Within ML-r2SCAN+U, UK2NaCl6 (space group #146) is found to have a distance to the next valence band of its spin of 0.00 eV.

Within ML-r2SCAN shifted to the HSE06 gap, BeBa2H6 (space group #164) is found to have an onset of direct absorption at 10 per μm of 4.6 eV.

VNbO4 (space group #109) was studied in ML-DFT (r2SCAN), where its lead of parallel spins over the best other order equals 8 meV per magnetic atom.

Pr21Fe8C12Pb7 (space group #225) was studied in ML-DFT (r2SCAN), where its daylight through a 10 nm film equals 30 %.